Estimates for ideal, clean interfaces

monoclinic Ba$_{2}$ZnO$_{3}$ (001) with a cubic LaPd$_{3}$ (100) overlayer by ML-r2SCAN+rVV10 (remark: this method failed a lab check: work of separation) => work of separation 1.14 J/m²
Nb-terminated NbB$_{2}$ (0001)/CuAu (101) interface by ML-r2SCAN+rVV10 (remark: this method has passed no lab check, and failed one on pairs that react) => work of separation 4.02 J/m²
PbFCl-type BaHCl (001) with an orthorhombic ScGe (111) overlayer by ML-r2SCAN+rVV10 (remark: this method failed a lab check: work of separation) => work of separation 0.55 J/m²
Pm-3m ScRh3(111) on Fm-3m Li2Te(111) by ML-r2SCAN+rVV10 (remark: this method failed a lab check: work of separation) => work of separation 1.09 J/m²
cubic Nb$_{3}$Ge (111) with a B2 VTc (100) overlayer by ML-r2SCAN+rVV10 => work of separation 5.06 J/m²
hexagonal Zr$_{5}$Si$_{3}$ (10-10) with a C15 YPt$_{2}$ (110) overlayer by ML-r2SCAN+rVV10 => work of separation 4.33 J/m²
cubic LiCl (100) with a cubic LuS (100) overlayer by ML-r2SCAN+rVV10 (remark: this method failed a lab check: work of separation) => work of separation 0.82 J/m²
cubic HfW$_{2}$ (111) with a rhombohedral Bi (0001) overlayer by ML-r2SCAN+rVV10 => work of separation 2.75 J/m²
orthorhombic ThSe$_{2}$ (100) with a NaTl-type LiGa (100) overlayer by ML-r2SCAN+rVV10 (remark: this method failed a lab check: work of separation) => work of separation 0.85 J/m²
monoclinic MoO$_{2}$ (010) with a hexagonal C (0001) overlayer by ML-r2SCAN+rVV10 => work of separation 0.54 J/m²
fluorite CaF$_{2}$ (111) with a hexagonal Sc$_{5}$Si$_{3}$ (0001) overlayer by ML-r2SCAN+rVV10 (remark: this method failed a lab check: work of separation) => work of separation 0.89 J/m²
cubic Ir (111) with an orthorhombic Pd$_{2}$B (110) overlayer by ML-r2SCAN+rVV10 => work of separation 3.45 J/m²
pyrochlore La$_{2}$Sn$_{2}$O$_{7}$ (100) with a cubic TiN (100) overlayer by ML-r2SCAN+rVV10 (remark: this method failed a lab check: work of separation) => work of separation 1.63 J/m²
orthorhombic InS (100) with a half-Heusler VFeSb (110) overlayer by ML-r2SCAN+rVV10 => work of separation 1.69 J/m²
V-terminated V$_{3}$Si (001)/Zn (0001) interface by ML-r2SCAN+rVV10 (remark: this method has passed no lab check, and failed one on pairs that react) => work of separation 2.97 J/m²
bcc V (110) with a tetragonal W$_{5}$Si$_{3}$ (100) overlayer by ML-r2SCAN+rVV10 => work of separation 3.88 J/m²